A fitted model's guesses for materials that may not exist (not simulated directly).

SnAs$_{2}$ in bilayer form was studied in ML-r2SCAN+rVV10 (remark: this method failed a lab check), where its interfacial work of separation equals 0.350 J m⁻².

a crystalline W$_{3}$HfN$_{4}$ electrode on a-SiO$_{2}$ was studied in ML-r2SCAN meta-GGA (remark: a learned potential made the glass), where its ideal work of separation with unrelaxed surfaces equals 0.73 J m⁻².

Within ML-r2SCAN meta-GGA, Ba2PrRuO6 (C2/m) (temperature: 300) is found to have a κ$_{L}$ (avg., isotopically pure, 300 K, r2SCAN-BTE) of 1.66 W m-1 K-1.

Within ML-r2SCAN meta-GGA, Ba$_{24}$VMo$_{7}$O$_{48}$ (P1) is found to have a predicted energy band gap of 0.78 eV.

the Ge/Hg$_{x}$Mg$_{1-x}$S (x = 0.5) interface, (001) orientation, at the in-plane lattice constant of Zn$_{0.875}$Cd$_{0.125}$Se was studied in ML-HSE06 + SOC (remark: this method failed a lab check), where its E$_{c}$(second layer) - E$_{c}$(first layer) equals -0.42 eV.

Within ML-DFT (PBEsol), the (107) surface of PmMn2Ge2 (I4/mmm) is found to have a surface formation energy of 1.55 J m⁻².

CsKAg$_{2}$H$_{4}$Br$_{8}$ (I222) was studied in ML-HSE06 hybrid DFT, where its predicted energy band gap equals 4.12 eV.

P on the Tl site in Tl$_{2}$CrFeP$_{6}$O$_{18}$ (P3$_{1}$21) was studied in ML-HSE06 hybrid DFT (remark: further charges may be stable), where its ε(+/0) − E$_{v}$ equals 2.08 eV.

Within an ML model of the study of adsorption in HSE06 (starting from r2SCAN's structures), the (30-2) surface of Hf4Ti2V4N9 (P2/m) is found to have a HSE06 ΔE$_{ads}$(H) of -0.51 eV.

Within ML-r2SCAN+rVV10 with HSE06 band edges, the interface between RuAl(110) and Y$_{2}$Si$_{2}$O$_{7}$(110) is found to have an n-type Schottky barrier height of 2.42 eV.

the interface between Au(111) and Y$_{2}$O$_{3}$(110) was studied in ML-r2SCAN+rVV10 with HSE06 band edges, where its n-type Schottky barrier height equals 3.31 eV.

Within ML-RPBE, the (10-11) surface of OSn2 (P6222) is found to have a H adsorption energy (RPBE) of 0.05 eV.